Estimates for ideal, clean interfaces

Pm-3m PdCu3(100) on P63/mmc Nb2GaC(0001) was studied in surrogate r²SCAN+rVV10, where its interfacial work of separation equals 4.6 J/m^2.